Machine-learning estimates, not calculations

Compound  Theory  Remark  Work per unit area to separate the interface into two free surfaces [J m⁻²]
Pm-3m CsBr (100)/F-43m CdS (100) stack  ML-estimated r2SCAN+rVV10  -  1.09
Fm-3m Ag (111)/P4/mmm NbIr (110) stack  ML-estimated r2SCAN+rVV10  -  3
R-3m RbYS2(0001) on Fm-3m PbS(111)  ML-estimated r2SCAN+rVV10  -  0.93
Pa-3 RuTe2(100) on Pnma YF3(010)  ML-estimated r2SCAN+rVV10  -  0.25
P-3m1 PtSe₂ (0001)/R-3m Ca₂AsI (10-11) stack  ML-estimated r2SCAN+rVV10  this method failed a lab check: work of separation  0.38
I4/mmm ZrH₂ (101)/I4/mmm In (001) stack  ML-estimated r2SCAN+rVV10  -  1.65
P6₃/mmc Ru (10-11)/I-42d CuInS₂ (103) stack  ML-estimated r2SCAN+rVV10  this method failed a lab check: work of separation  3.09
Fm-3m Rh (100)/I4/mcm Ta₂B (001) stack  ML-estimated r2SCAN+rVV10  -  6.01
R32 Ni₃Se₂ (10-11)/F-43m GaSb (100) stack  ML-estimated r2SCAN+rVV10  this method failed a lab check: work of separation  1.28
Pm-3m VRh3(100) on Fm-3m ThP(100)  ML-estimated r2SCAN+rVV10  -  3.27
P63/mmc NiSb(0001) on Pm-3m SrHg(100)  ML-estimated r2SCAN+rVV10  -  2.22
I4/mcm TlInTe₂ (110)/P-3m1 Ag₂BaS₂ (10-11) stack  ML-estimated r2SCAN+rVV10  -  0.47